Estimates for ideal, clean interfaces

tetragonal SrMoO4(101) on β-Mg2V2O7(001) / ML-r2SCAN+rVV10 / work of separation 0.7 J/m²
cubic TiN(100) on rhombohedral MoB2(10-14) / ML-r2SCAN+rVV10 / work of separation 2.3 J/m²
tetragonal FePt(001) on orthorhombic As2O5(100) / ML-r2SCAN+rVV10 (remark: this method failed a lab check: work of separation) / work of separation 2.9 J/m²
cubic ScAl3(110) on tetragonal Rb2HgO2(101) / ML-r2SCAN+rVV10 (remark: this method failed a lab check: work of separation) / work of separation 0.7 J/m²
Fd-3m YPt2(111) on Pnnm NiSb2(101) / ML-r2SCAN+rVV10 / work of separation 2.3 J/m²
P3121 IrGe4(10-11) on C2/c LuNbO4(110) / ML-r2SCAN+rVV10 (remark: this method failed a lab check: work of separation) / work of separation 0.9 J/m²
Pmmn Cu3Sn(021) on Fm-3m Ag(110) / ML-r2SCAN+rVV10 / work of separation 2 J/m²
C40 NbGe2(10-10) on cubic CoAl(110) / ML-r2SCAN+rVV10 / work of separation 3.3 J/m²
hexagonal NiAs(10-10) on tetragonal TaTe4(100) / ML-r2SCAN+rVV10 / work of separation 0.4 J/m²
trigonal Sm2O2S(01-11) on α-Li3N(10-10) / ML-r2SCAN+rVV10 / work of separation 0.9 J/m²
orthorhombic PtGe2(010) on fcc Al(100) / ML-r2SCAN+rVV10 / work of separation 2 J/m²
Fm-3m Ir(110) on I-42d CuAlS2(101) / ML-r2SCAN+rVV10 (remark: this method failed a lab check: work of separation) / work of separation 2.1 J/m²
bcc W(111) on rhombohedral RbLaS2(0001) / ML-r2SCAN+rVV10 (remark: this method failed a lab check: work of separation) / work of separation 0.3 J/m²
P-421c Pd4Se(100) on Im-3m Ta(110) / ML-r2SCAN+rVV10 / work of separation 5.1 J/m²
cubic Cu3NbSe4(110) on cubic AgCl(100) / ML-r2SCAN+rVV10 / work of separation 0.6 J/m²
hexagonal ZnS(10-10) on orthorhombic CuSbS2(001) / ML-r2SCAN+rVV10 / work of separation 0.6 J/m²
R-3m Ti5Al2C3(0001) on R-3c LaCuO3(11-20) / ML-r2SCAN+rVV10 / work of separation 7.3 J/m²
rhombohedral ScCl3(0001) on hexagonal LiO(0001) / ML-r2SCAN+rVV10 / work of separation 0.3 J/m²
Zr(0001) on Mo-ended Mo3Si(110) (A15 structure) / ML-r2SCAN+rVV10 (remark: this method has passed no lab check, and failed one on pairs that react) / work of separation 4.4 J/m²
orthorhombic Ru2Si(100) on orthorhombic Ba2ZnBi2(110) / ML-r2SCAN+rVV10 (remark: this method failed a lab check: work of separation) / work of separation 1.8 J/m²
Pm-3m Sr3SnO(100) on Pnma NiGe(011) / ML-r2SCAN+rVV10 / work of separation 1.8 J/m²
bcc V(100) on cubic Ti2C(110) / ML-r2SCAN+rVV10 / work of separation 4.8 J/m²
monoclinic Sr2Ru3O10(100) on orthorhombic YGe(001) / ML-r2SCAN+rVV10 / work of separation 3 J/m²
tetragonal SrHBr(001) on orthorhombic Pb2OClF(001) / ML-r2SCAN+rVV10 / work of separation 0.5 J/m²
Cmcm Nb2B3(010) on P42/mnm CoGa3(100) / ML-r2SCAN+rVV10 / work of separation 3.7 J/m²
Ce(001) on CoSi(110) (FeSi structure) / ML-r2SCAN+rVV10 (remark: this method has passed no lab check, and failed one on pairs that react) / work of separation 3.2 J/m²
Fd-3m MgRh2O4(100) on Fd-3m ZnRh2O4(100) / ML-r2SCAN+rVV10 / work of separation 4.6 J/m²
P6322 Ni3N(10-11) on P63/mmc Ti(10-10) / ML-r2SCAN+rVV10 / work of separation 5.4 J/m²
C40-structured NbSi2(0001) with a CuAu(101) overlayer / ML-r2SCAN+rVV10 (remark: this method has passed no lab check, and failed one on pairs that react) / work of separation 3 J/m²